# Estimates from a network trained on simulations for real and hypothetical materials (not calculations)

* DyTa3S6 in P-1: ML-DFT (r2SCAN) effective mass of a hole (m*h) 0.74 m_0
* Na2U3MoF24 in P21: ML-r2SCAN+rVV10 effective mass of a hole (m*h) 45 m_0
* RbAs₅ in #26: ML-r2SCAN+rVV10 effective mass of a hole (m*h) 1.09 m_0
* Mg₅In₃O₉Cl in #115: ML-DFT (r2SCAN) effective mass of a hole (m*h) 2.32 m_0
* N₂H₈MgF₄ in #14: ML-r2SCAN+rVV10 effective mass of a hole (m*h) 8.2 m_0
* AgFeS₂O₈ in #12: ML-r2SCAN+U effective mass of a hole (m*h) 6.4 m_0
* SnBrF in #62: ML-DFT (r2SCAN) effective mass of a hole (m*h) 1.46 m_0
* Sc₃CsO₅ in #47: ML-DFT (r2SCAN) effective mass of a hole (m*h) 2.96 m_0
* LaLi₂NaBr₆ in #146: ML-r2SCAN+rVV10 effective mass of a hole (m*h) 4.2 m_0
* TmHoY₂O₆ in #123: ML-r2SCAN+U effective mass of a hole (m*h) 1.39 m_0
* TlBaO2Br in P21/m: ML-r2SCAN+rVV10 effective mass of a hole (m*h) 3.3 m_0
* C₆H₁₂PN₃ in #160: ML-r2SCAN+rVV10 effective mass of a hole (m*h) 3.3 m_0
* U₃BaK₂O₁₁ in #167: ML-r2SCAN+U effective mass of a hole (m*h) 2.84 m_0
* TeS₂ (tellurium disulfide) in #14: ML-r2SCAN+rVV10 effective mass of a hole (m*h) 0.90 m_0
* RbAcMg4Ti3O12 in P21: ML-DFT (r2SCAN) effective mass of a hole (m*h) 5.1 m_0
* C₁₂H₁₆I₂O₂ in #2: ML-r2SCAN+rVV10 effective mass of a hole (m*h) 4.6 m_0
* Tl₃KRb₂F₆ in #12: ML-DFT (r2SCAN) effective mass of a hole (m*h) 3.6 m_0
* Bi₃InCr₄La₈O₂₄ in #8: ML-r2SCAN+U effective mass of a hole (m*h) 7.5 m_0
* In₂ZnGeN₄ in #31: ML-r2SCAN+rVV10 effective mass of a hole (m*h) 1.15 m_0
* Cs2In2Sb2O7 in P-3m1: ML-DFT (r2SCAN) effective mass of a hole (m*h) 6.6 m_0
* Ta3SeBr6Cl in P3m1: ML-r2SCAN+rVV10 effective mass of a hole (m*h) 8.4 m_0
* Co₇Sb₂O₁₂ in #5: ML-r2SCAN+U effective mass of a hole (m*h) 7.0 m_0
* Hg2NBr in Pmma: ML-r2SCAN+rVV10 effective mass of a hole (m*h) 0.69 m_0
* C₁₄H₃₆Hg₂Cl₈O₆ in #2: ML-r2SCAN+rVV10 effective mass of a hole (m*h) 6.7 m_0
* CoSr₂SbO₆ in #12: ML-r2SCAN+U effective mass of a hole (m*h) 1.68 m_0
* InRb₂CsBr₄ in #2: ML-r2SCAN+rVV10 effective mass of a hole (m*h) 4.8 m_0
* Eu2Mg2GeO7 in P-421m: ML-DFT (r2SCAN) effective mass of a hole (m*h) 14.6 m_0
* Sr₂BN₂Cl in #62: ML-DFT (r2SCAN) effective mass of a hole (m*h) 3.03 m_0
* Gd₄Bi₂S₉ in #165: ML-DFT (r2SCAN) effective mass of a hole (m*h) 1.10 m_0
* Ta3VAgO10 in R-3c: ML-r2SCAN+U effective mass of a hole (m*h) 6.5 m_0
* W₇Sn₈AuO₃₂ in #1: ML-DFT (r2SCAN) effective mass of a hole (m*h) 5.2 m_0
* LiBa₂InC₄N₈ in #19: ML-DFT (r2SCAN) effective mass of a hole (m*h) 4.2 m_0